Surrogate-model predictions for possibly hypothetical materials

* ZnIrHf2 (Amm2): ML-DFT (r2SCAN) real part of the dielectric constant at a wavelength of 633 nm -2.4
* CuPt2Si (I23): ML-DFT (r2SCAN) real part of the dielectric constant at a wavelength of 633 nm 1.6
* HfTb4Se3N2 (Cmmm): ML-DFT (r2SCAN) real part of the dielectric constant at a wavelength of 633 nm -0.2
* Mo2Cr2Te5 (P63/mmc): ML-r2SCAN+rVV10 real part of the dielectric constant at a wavelength of 633 nm 11.4
* LaRuSiC (P4/nmm): ML-DFT (r2SCAN) real part of the dielectric constant at a wavelength of 633 nm 2.4
* Cu6Te2SeS3 (C2/m): ML-DFT (r2SCAN) real part of the dielectric constant at a wavelength of 633 nm -4.9
* Sc4SiPTe2 (P3m1): ML-DFT (r2SCAN) real part of the dielectric constant at a wavelength of 633 nm 6.5
* SnHf4Si (P4/mcc): ML-DFT (r2SCAN) real part of the dielectric constant at a wavelength of 633 nm 4.0
* Cu3SeSO (Amm2): ML-DFT (r2SCAN) real part of the dielectric constant at a wavelength of 633 nm -1.1
* InV6Ag2 (C2/m): ML-DFT (r2SCAN) real part of the dielectric constant at a wavelength of 633 nm 4.1
* NiCo7Ge4 (P2): ML-DFT (r2SCAN) real part of the dielectric constant at a wavelength of 633 nm -2.1
* Nb7Mg5La (F-43m): ML-DFT (r2SCAN) real part of the dielectric constant at a wavelength of 633 nm -5.5
* Zr6Pd5Au (Immm): ML-DFT (r2SCAN) real part of the dielectric constant at a wavelength of 633 nm -9.3
* Cu2Rh5O (Pbam): ML-DFT (r2SCAN) real part of the dielectric constant at a wavelength of 633 nm -18.5
* TaTl3CuPd19 (P4/mmm): ML-DFT (r2SCAN) real part of the dielectric constant at a wavelength of 633 nm -8.8
* Ag2Sb3Te3S2 (P-3): ML-r2SCAN+rVV10 real part of the dielectric constant at a wavelength of 633 nm 14.3